Surrogate-model predictions

compound & space group & system & method & remark & result \\
\hline
wurtzite AlN & P63mc & Sc_Al-W_Al complex & ML-predicted HSE06 & shallow levels aren't counted & E(+2/+1) − E_VBM 2.44 eV \\
baddeleyite (ZrO2) & - & Ge_Zr-Fe_i complex & ML-HSE06 & shallow levels aren't counted & thermodynamic -1/-2 level above the valence band 4.35 eV \\
bixbyite In2O3 & - & complex of F at an O site and a Cr atom at an interstitial site & ML-predicted HSE06 & shallow levels aren't counted & transition level for +3/+2 relative to the VBM 1.78 eV \\
wurtzite GaN & - & extra H atom between lattice sites directly beside a single Ga interstitial & estimated HSE06 & shallow levels aren't counted & transition level above valence band (+4/+2) 0.91 eV \\
α-Al2O3 & - & Fe_Al-Fe_Al pair & estimated HSE06 & - & binding energy with pair and constituents neutral 0.29 eV \\
SiC & - & Re_Si–V_Si pair [-1], 3C & ML-predicted r2SCAN & - & migration barrier 4.23 eV \\
rock-salt MgO & - & interstitial K atom next to the Te_O substitutional defect & surrogate HSE06 & shallow levels aren't counted & depth of the +3/+2 level below the CBM 5.59 eV \\
β-Ga2O3 & - & complex of substitutional Ga on the O sublattice and an extra, interstitial Cu atom & surrogate HSE06 & shallow levels aren't counted & transition level above valence band (+5/+4) 1.14 eV \\
h-BN & - & nearest-neighbor pair of Na replacing a B atom and In at a B site & estimated HSE06 & - & fixed-charge binding energy (q = -2) 0.66 eV \\
β-Si3N4 & - & nearest-neighbor pair of a Li interstitial and substitutional Ga on the Si sublattice & ML-predicted HSE06 & - & binding energy of the pair in charge state -2 -0.13 eV \\
HfZrO4 & Pc & substitutional B on the Hf site next to an extra Li atom between lattice sites, an ordered alloy & ML-predicted HSE06 & - & neutral binding energy 5.47 eV \\
hafnon, HfSiO4 & - & Lu atom at an interstitial site in the +3 charge state & surrogate HSE06 & - & migration barrier 1.34 eV \\
polar orthorhombic HfO2 & - & nearest-neighbor pair of an O_i interstitial and silver substituting for hafnium & ML-predicted HSE06 & - & binding energy (positive if they attract) (between neutral defects) 1.35 eV \\
Si2N2O & Cmc21 & substitutional C on the O site next to the In_Si substitutional defect & surrogate HSE06 & shallow levels aren't counted & thermodynamic +1/0 level above the valence band 1.03 eV \\
AlAs & F-43m & +2 state of C(i), zinc-blende & surrogate r2SCAN & - & migration barrier 1 eV \\
cubic BAs & F-43m & Mg_B-Na_B pair & ML-predicted HSE06 & shallow levels aren't counted & energy of the +1/0 transition below the conduction band bottom 1.81 eV \\
fluorite CaF2 & - & Br in interstitial configuration, q = -1 & surrogate HSE06 & - & hopping barrier for long-range diffusion 0.78 eV \\
A-type La2O3 & - & nearest-neighbour configuration of B at a site normally held by La and Cu at an interstitial site & ML-estimated HSE06 & shallow levels aren't counted & (+2/+1) level measured from the valence band maximum 2.09 eV \\
bulk 2H-MoS2 & - & Be on Mo's site next to interstitial Mo & ML-predicted HSE06 & shallow levels aren't counted & transition level above valence band (0/-1) 0.51 eV \\
α-quartz SiO2 & P3221 & Hf at a site normally held by Si with Sr substituting for Si as its nearest neighbour & ML-predicted HSE06 & - & binding energy of the complex formed via Hf_Si(0) + Sr_Si(0) → Hf_Si–Sr_Si(0) 1.16 eV \\
ZnTe & F-43m & nearest-neighbour configuration of substitutional Si on the Te site and a vacant Te site & ML-estimated HSE06 & shallow levels aren't counted & +2/0 thermodynamic level (from VBM) 0.21 eV \\
cubic Y2O3 & Ia-3 & Cl_O-F_O pair & estimated HSE06 & - & binding energy of the +2 complex -0.11 eV \\
anatase TiO2 & - & first-neighbour pair formed by the Ge-on-Ti substitution and Ge substituting for Ti & surrogate HSE06 & - & charge-neutral pair binding energy 0.07 eV \\
α-quartz GeO2 & P3121 & C_O-Si_Ge complex & ML-HSE06 & shallow levels aren't counted & transition level above valence band (+3/+2) 0.9 eV \\